Estimated by a model fitted to DFT

Compound & Method & Remark & Result \\
\hline
film of Pnma distrontium silicide (001) on Immm Sr$_{2}$PdO$_{3}$(001) & surrogate r²SCAN+rVV10 & - & ideal work of separation (W$_{sep}$) 0.91 J m-2 \\
Pm-3m ScRh3(110) on I41/amd Sn(100) & surrogate r²SCAN+rVV10 & - & ideal work of separation (W$_{sep}$) 3.56 J m-2 \\
film of Cmcm chromium monoboride (010) on Pnnm iron diselenide (010) & surrogate r²SCAN+rVV10 & this method failed a lab check: work of separation & ideal work of separation (W$_{sep}$) 2.39 J m-2 \\
La(111) on AlF3(01−12) (rhombohedral trifluoride structure) & surrogate r²SCAN+rVV10 & this method failed a lab check: a work of adhesion's change between two substrates & separation work 1.06 J m-2 \\
film of P6$_{3}$/mmc potassium phosphide (0001) on P4mm barium titanate (100) & surrogate r²SCAN+rVV10 & - & ideal work of separation (W$_{sep}$) 0.81 J m-2 \\
film of Pm-3m CuAu$_{3}$(110) on C2/m Pt$_{3}$Si(10-1) & surrogate r²SCAN+rVV10 & - & ideal work of separation (W$_{sep}$) 2.86 J m-2 \\
film of Fm-3m iridium(111) on P6$_{3}$/mmc ZrNi$_{3}$(0001) & surrogate r²SCAN+rVV10 & - & ideal work of separation (W$_{sep}$) 5.46 J m-2 \\
film of P6/mmm yttrium disilicide (10-10) on P6$_{3}$/mcm Hf$_{5}$Al$_{3}$N(10-10) & surrogate r²SCAN+rVV10 & - & ideal work of separation (W$_{sep}$) 2.64 J m-2 \\
film of Fm-3m gold(111) on R-3c sodium nitrate (11-20) & surrogate r²SCAN+rVV10 & this method failed a lab check: work of separation & ideal work of separation (W$_{sep}$) 0.36 J m-2 \\
Fm-3m Ac(111) on I4/mcm KN3(100) & surrogate r²SCAN+rVV10 & this method failed a lab check: work of separation & ideal work of separation (W$_{sep}$) 0.62 J m-2 \\
film of R-3c LaCuO$_{3}$(10-14) on Ibam silicon disulfide (110) & surrogate r²SCAN+rVV10 & this method failed a lab check: work of separation & ideal work of separation (W$_{sep}$) 0.24 J m-2 \\
film of I4/mmm zirconium dihydride (101) on Fm-3m lanthanum monosulfide (100) & surrogate r²SCAN+rVV10 & - & ideal work of separation (W$_{sep}$) 1.2 J m-2 \\
P4132 Mo3Al2C(100) on Pnnm RuSb2(010) & surrogate r²SCAN+rVV10 & this method failed a lab check: work of separation & ideal work of separation (W$_{sep}$) 2.44 J m-2 \\
Pnnm PtO2(100) on P213 FeSi(110) & surrogate r²SCAN+rVV10 & - & ideal work of separation (W$_{sep}$) 4.12 J m-2 \\
interface between beryllium(0001) and Si-terminated pentamolybdenum trisilicide (110) & surrogate r²SCAN+rVV10 & this method has passed no lab check, and failed one on pairs that react & separation work 2.26 J m-2 \\
film of Pmmn Cu$_{3}$Al(100) on P6/mmm SrPd$_{5}$(11-21) & surrogate r²SCAN+rVV10 & - & ideal work of separation (W$_{sep}$) 3.21 J m-2 \\
film of P6/mmm tantalum diboride (0001) on P6$_{3}$mc gallium nitride (0001)B & surrogate r²SCAN+rVV10 & this method failed a lab check: work of separation & ideal work of separation (W$_{sep}$) 4.39 J m-2 \\
film of Pm-3m TiRe(110) on C2/c magnesium metagermanate (110) & surrogate r²SCAN+rVV10 & this method failed a lab check: work of separation & ideal work of separation (W$_{sep}$) 1.65 J m-2 \\
film of I4/mcm Cr$_{5}$B$_{3}$(112) on P2$_{1}$/c Ba$_{2}$Bi$_{2}$O$_{5}$(100) & surrogate r²SCAN+rVV10 & this method failed a lab check: work of separation & ideal work of separation (W$_{sep}$) 2.58 J m-2 \\
film of Im-3m sodium(100) on Fm-3m titanium nitride (100) & surrogate r²SCAN+rVV10 & - & ideal work of separation (W$_{sep}$) 0.57 J m-2 \\
film of I4/mmm NbPd$_{3}$(101) on I4/m Nb$_{21}$S$_{8}$(110) & surrogate r²SCAN+rVV10 & - & ideal work of separation (W$_{sep}$) 4.66 J m-2 \\
I4/mmm Ba4As2O(001) on R-3c Ga2O3(01-12) & surrogate r²SCAN+rVV10 & - & ideal work of separation (W$_{sep}$) 1.15 J m-2 \\
film of Fm-3m aluminum(110) on P4/nmm neodymium oxybromide (001) & surrogate r²SCAN+rVV10 & this method failed a lab check: work of separation & ideal work of separation (W$_{sep}$) 0.28 J m-2 \\
film of I4/mmm NbGa$_{3}$(001) on P4/mbm Mo$_{3}$B$_{2}$(100) & surrogate r²SCAN+rVV10 & - & ideal work of separation (W$_{sep}$) 4.21 J m-2 \\
film of R-3m Ti$_{8}$C$_{5}$(0001) on P4/mbm V$_{3}$B$_{2}$(110) & surrogate r²SCAN+rVV10 & - & ideal work of separation (W$_{sep}$) 5.54 J m-2 \\
film of Pm-3m SrTl(111) on Pnnm nickel diantimonide (010) & surrogate r²SCAN+rVV10 & - & ideal work of separation (W$_{sep}$) 1.74 J m-2 \\
film of Fm-3m yttrium nitride (100) on Fm-3m lead selenide (100) & surrogate r²SCAN+rVV10 & - & ideal work of separation (W$_{sep}$) 0.65 J m-2 \\
film of Im-3m lithium(100) on Cmcm YGe(111) & surrogate r²SCAN+rVV10 & - & ideal work of separation (W$_{sep}$) 1.28 J m-2 \\
film of Pnma palladium monogermanide (101) on P-4m2 InGaAs$_{2}$(112) [zincblende (110)] & surrogate r²SCAN+rVV10 & this method failed a lab check: work of separation & ideal work of separation (W$_{sep}$) 1.17 J m-2 \\
film of Pm-3n trivanadium silicide (110) on Fm-3m sodium fluoride (100) & surrogate r²SCAN+rVV10 & this method failed a lab check: work of separation & ideal work of separation (W$_{sep}$) 0.84 J m-2 \\
film of Pnma hafnium monosilicide (001) on Pmmn copper monotelluride (001) & surrogate r²SCAN+rVV10 & - & ideal work of separation (W$_{sep}$) 0.88 J m-2 \\
Fm-3m Cu(100) on I4/mcm Ni2B(101) & surrogate r²SCAN+rVV10 & - & ideal work of separation (W$_{sep}$) 3.92 J m-2 \\